Machine-learned estimates follow: all values approximate what the named method would give, and none is a calculation or measurement. Some random noise has been added.

Within the surrogate HSE06 approximation, the incremental binding energy (separate cluster and interstitial minus the combined complex, all neutral) for an interstitial lithium atom trapped by the vacancy-dopant cluster B4V in diamond cubic Si (Fd-3m) takes the value about 1.69 eV.
Applied to the iron interstitial added to the Sb2V complex in diamond-cubic germanium, surrogate HSE06 gives the neutral-interstitial binding energy as about 3.01 eV.
Evaluating the binding energy (positive if they attract) (between neutral defects) for the (Mo_Si + Sc_i) complex in Si with surrogate HSE06 gives 2.72 eV.
Within the surrogate HSE06 approximation, the incremental interstitial binding energy for the defect in Ge made by adding the Zn_i defect to the dopant-decorated vacancy S2V (remark: all defects neutral) takes the value about 3.57 eV.
The surrogate HSE06 incremental binding energy (separate cluster and interstitial minus the combined complex, all neutral) for the tungsten interstitial bound to a vacant site bordered by one Ga in substitutional positions in diamond cubic Si is 2.9 eV.
Within surrogate HSE06, the association energy (isolated defects minus complex) for neutral pair from neutral constituents for Ge-site vanadium paired with Si-site Na in zinc-blende SiGe (an ordered alloy) comes to 2.5 eV.
In the case of a single carbon interstitial attached to a cluster of one P substituted next to a vacancy in Si (elemental silicon), the neutral-interstitial binding energy from surrogate HSE06 is 4.5 eV.
Result for a Si vacancy complexed with Ti at a substitutional site (VSi–TiSi) in diamond cubic Si, surrogate HSE06 level, pair binding energy (positive means attraction) for neutral pair from neutral constituents: about 3.2 eV.
The surrogate HSE06 number for the E<sub>b</sub> for neutral pair from neutral constituents (> 0 is attractive) of the O–Nb complex (O<sub>i</sub>–Nb<sub>i</sub>) in diamond cubic Si is 0.6 eV.
Going by surrogate HSE06, the E_bind for neutral pair from neutral constituents (energy cost of separating the pair) for a Li_Ge-Ni_i pair in zinc-blende SiGe (compositionally ordered alloy) should be about 3.5 eV.
Surrogate HSE06 puts the binding energy (positive if they attract) (between neutral defects) for Bi on Ge's site next to interstitial Al in diamond-cubic Ge (Fd-3m) at 0.7 eV.
The surrogate HSE06 data give the attachment energy (one extra neutral interstitial joining a neutral cluster, positive if bound) for diamond-cubic Ge (Fd3̄m) containing one niobium atom in an interstitial position attached to a vacancy with four Sb on neighbouring lattice sites as about 1.6 eV.
Note on Pd on Ge's site next to Ru on Si's site in zinc-blende SiGe (F-43m, an ordered alloy): binding energy (positive if they attract) (between neutral defects) with surrogate HSE06 is about -0.11 eV.
Evaluating the binding energy (positive if they attract) (between neutral defects) for the F_Ge-Ag_i complex in α-germanium with surrogate HSE06 gives 2.4 eV.
Checked the surrogate HSE06 binding energy Eb (energy released on pairing) for neutral pair from neutral constituents for a defect pair of a gallium substitutional on germanium and a sodium interstitial in zinc-blende Si0.5Ge0.5 (No. 216, ordered alloy structure) and got 1.46 eV.
For the interstitial binding energy (relative to the existing neutral cluster and a distant neutral interstitial, positive if bound) of the defect in Si made by adding a single niobium interstitial to a cluster of three Zn substituted next to a vacancy, surrogate HSE06 yields 2.01 eV.
Here the full dissociation energy (cost of separating the cluster into a vacancy and individual dopants, all neutral) for a monovacancy with three As and one Mg substituted in its first shell in silicon-I is given by surrogate HSE06 as 7.4 eV.
